Machine-learning estimates, not calculations

We ran ML-HSE06 on an extra O atom between lattice sites as a nearest neighbour of interstitial Mn in w-AlN (remark: shallow levels aren't counted) and found that its transition level above valence band (0/-1) is 3.34 eV. We ran ML-HSE06 on a complex of nitrogen at an oxygen site and a tin atom occupying an aluminum site in α-Al2O3 (remark: shallow levels aren't counted) and found that its transition level above valence band (+1/0) is 1.99 eV. We ran ML-predicted HSE06 on the Ga_As-Mg_Ga pair in zinc-blende GaAs (remark: shallow levels aren't counted) and found that its ε(+1/0) referenced to the valence band edge is 0.13 eV. We ran surrogate HSE06 on a Mn_Mg substitution next to Sc on the Mg site in periclase (MgO) (remark: shallow levels aren't counted) and found that its transition level for +2/+1 relative to the VBM is 1.93 eV. When a nearest-neighbor pair of a H_i interstitial and Zn substituting for C in C (Fd-3m) is calculated with surrogate HSE06 (remark: shallow levels aren't counted), the thermodynamic charge transition level (0/-1) from the valence band is 1.52 eV. We ran surrogate HSE06 on substitutional S on the N sublattice paired with substitutional Ti on the Ga sublattice in wurtzite GaN (remark: shallow levels aren't counted) and found that its transition level above valence band (+2/+1) is 2.01 eV. When substitutional W on the Zr site immediately neighbouring a single Ga atom replacing Zr in baddeleyite (ZrO2) is calculated with surrogate HSE06 (remark: shallow levels aren't counted), the transition level above valence band (+3/+2) is 0.17 eV. When La on the Hf sublattice with Te occupying one O site as its nearest neighbour in Hf0.5Zr0.5O2 in hafnia's polar orthorhombic form, with Hf and Zr in alternate (001) planes is calculated with ML-predicted HSE06 (remark: shallow levels aren't counted), the thermodynamic +5/+3 level above the valence band is 1.04 eV. We ran ML-predicted HSE06 on the H_i defect as a nearest neighbour of an extra Cu atom between lattice sites in α-quartz SiO2 (remark: shallow levels aren't counted) and found that its transition level for 0/-2 relative to the VBM is 7.19 eV. When Ta on Hf's site next to interstitial Ni in polar orthorhombic HfO2 is calculated with ML-predicted HSE06 (remark: shallow levels aren't counted), the thermodynamic charge transition level (+1/0) from the valence band is 4.52 eV. When a nearest-neighbor pair of interstitial hydrogen and a Sn_Si substitution in 4H-SiC is calculated with ML-predicted HSE06 (remark: shallow levels aren't counted), the energy of the +1/-1 transition above the valence band top is 1.81 eV. When a complex of the C_O substitutional defect and substitutional Ta on the In site at nearest-neighbour separation in c-In2O3 is calculated with surrogate HSE06 (remark: shallow levels aren't counted), the energy of the +2/+1 transition above the valence band top is 2.34 eV.